# Approximate values from a learned model for possibly hypothetical materials

Calculations on a C-for-N substitution (CN) in cubic Sr<sub>2</sub>NF [Fd-3m] (at the chemical potential limit most favorable to the defect) with ML-r²SCAN with HSE06 band edges (remark: further charges may be stable) yield a midgap formation energy of 2.85 eV.

With ML-DFT (r2SCAN), we obtain for Ca2Rh3PtAs4 [P-4m2] a ħω_p of 3.88 eV.